Estimates, from a fitted model

# ML-estimated electrical resistivity [μΩ cm]; ML-estimated shear modulus G [GPa]; ML-estimated bulk modulus [GPa]; ML-estimated characteristic Debye temperature [K]; ML-estimated enthalpy of formation ΔH_f [eV/atom]
N1 Na5 Sr3 | 19.5 5.0 12.9 166 -0.23
Ca5 Pb3 Ti1 | 143 23.0 42.7 205 -0.56
Ba1 Ge7 Mn1 Ta1 | 143 52 82 294 -0.30
Ag10 Co29 Dy3 In4 | 80 53 129 304 -0.01
B4 Ce1 Fe1 | 70 138 196 648 -0.62
Cu6Mg2P5 | 21.9 43.7 95 297 -0.32
B2 Lu1 Ni3 | 27.8 100 194 471 -0.53
Hf2 In1 O1 | 69 57 154 241 -1.53
Ca4 Pr1 Sb12 | 115 23.6 42.7 212 -0.65
Hf1 In1 Ir1 | 116 55 167 228 -0.74
CoTe1.239S0.531 | 118 42.9 86 296 -0.33
Cs7 Mo3 | 100 2.71 6.1 70.7 0.26
Al6 Au2 Si2 Sm1 Tl4 | 43.3 31.9 72 221 -0.24
N7 V3 | 72 102 149 669 -0.48
B4 Fe1 Ni3 [Immm, orthorhombic] | 62 125 259 651 -0.30
YbInRh2 [Fm-3m] | 18.5 49.1 148 251 -0.69
Al3 La5 | 148 23.3 47.0 204 -0.39
Bi1 Cu1 Mg1 | 31.6 30.8 57 226 -0.17
Mg3 Sr1 | 30.6 18.2 28.5 307 -0.06
Pt1 Rh8 | 7.1 133 263 427 -0.01
Ho2 In1 Si2 | 50 45.2 84 291 -0.74
As1 W1 | 151 97 197 368 -0.11
Os7 Te10 | 175 47.1 95 224 -0.12
Au1.25Ge0.9Sb0.1 | 52 19.6 99 162 -0.01
Pt1 Sr1 [P4/nmm, tetragonal] | 22.3 25.6 64 193 -0.76
Ba1 Fe1 Ni1 P2 [I4/mmm, tetragonal] | 65 48.8 76 350 -0.85
Fe2 Sr3 | 132 8.0 20.3 152 0.16
Rb0.9K0.1Bi2 | 56 10.6 29.6 122 -0.36
Al1 Mn2 | 58 100 150 576 -0.20
Mn0.8Zr0.2 | 133 74 128 399 -0.18
Bi1 Nb1 O3 | 96 52 119 305 -2.11
La21Mn8Bi7N12 | 455 32.4 69 220 -1.20